compound  method  remark  result
SrZr0.25Hf0.75O3/CaHf0.25Sn0.75O3 heterojunction grown on YAl0.5Lu0.5O3(001)  an ML model of a dielectric-dependent hybrid + spin-orbit coupling  this method failed a lab check  valence-band offset (SrZr0.25Hf0.75O3 minus CaHf0.25Sn0.75O3) 0.29 eV
La0.5Y0.5Sc0.75Lu0.25O3/Ca0.5Pb0.5Sn0.5Ti0.5O3 heterojunction grown on KTa0.5Nb0.5O3(001)  an ML model of a dielectric-dependent hybrid + spin-orbit coupling  this method failed a lab check  valence-band offset (La0.5Y0.5Sc0.75Lu0.25O3 minus Ca0.5Pb0.5Sn0.5Ti0.5O3) -0.82 eV
PbHf0.5Ti0.5O3/Ba0.5Pb0.5TiO3 heterojunction grown on SrZr0.25Sn0.75O3(001)  an ML model of a dielectric-dependent hybrid + spin-orbit coupling  this method failed a lab check  valence-band offset (PbHf0.5Ti0.5O3 minus Ba0.5Pb0.5TiO3) 0.13 eV
potassium tantalate/lead metastannate heterojunction grown on NdScO3(001)  an ML model of a dielectric-dependent hybrid + spin-orbit coupling  this method failed a lab check  valence-band offset (KTaO3 minus PbSnO3) -0.56 eV
BiAlO3/SrHf0.75Sn0.25O3 heterojunction grown on Ba0.5Pb0.5HfO3(001)  an ML model of a dielectric-dependent hybrid + spin-orbit coupling  this method failed a lab check  valence-band offset (BiAlO3 minus SrHf0.75Sn0.25O3) 1.14 eV
barium stannate/lanthanum indate heterojunction grown on PbTiO3(001)  an ML model of a dielectric-dependent hybrid + spin-orbit coupling  this method failed a lab check  valence-band offset (BaSnO3 minus LaInO3) -0.86 eV
KTa0.5Nb0.5O3/AgTa0.25Sb0.75O3 heterojunction grown on SrTiO3(001)  an ML model of a dielectric-dependent hybrid + spin-orbit coupling  this method failed a lab check  valence-band offset (KTa0.5Nb0.5O3 minus AgTa0.25Sb0.75O3) -0.61 eV
β-(Al0.25Ga0.75)2O3/β-Al0.5In0.25Ga1.25O3 heterojunction grown on β-Al0.25Ga1.75O3(010)  an ML model of a dielectric-dependent hybrid + spin-orbit coupling  this method failed a lab check  valence-band offset (β-Al0.5Ga1.5O3 minus β-Al0.5In0.25Ga1.25O3) -0.04 eV
β-(Al0.375Ga0.625)2O3/β-Al0.75In0.25GaO3 heterojunction grown on β-AlGaO3(010)  an ML model of a dielectric-dependent hybrid + spin-orbit coupling  this method failed a lab check  valence-band offset (β-Al0.75Ga1.25O3 minus β-Al0.75In0.25GaO3) -0.04 eV
BaSn0.5Ti0.5O3/YLuO3 heterojunction grown on KTa0.5Sb0.5O3(001)  an ML model of a dielectric-dependent hybrid + spin-orbit coupling  this method failed a lab check  valence-band offset (BaSn0.5Ti0.5O3 minus YLuO3) -0.67 eV
β-(Al0.125Ga0.875)2O3/β-(In0.25Ga0.75)2O3 heterojunction grown on β-Al0.75Ga1.25O3(−201)  an ML model of a dielectric-dependent hybrid + spin-orbit coupling  this method failed a lab check  valence-band offset (β-Al0.25Ga1.75O3 minus β-In0.5Ga1.5O3) -0.39 eV
La0.5Bi0.5ScO3/KTa0.75Nb0.25O3 heterojunction grown on BaHf0.25Ti0.75O3(001)  an ML model of a dielectric-dependent hybrid + spin-orbit coupling  this method failed a lab check  valence-band offset (La0.5Bi0.5ScO3 minus KTa0.75Nb0.25O3) 0.81 eV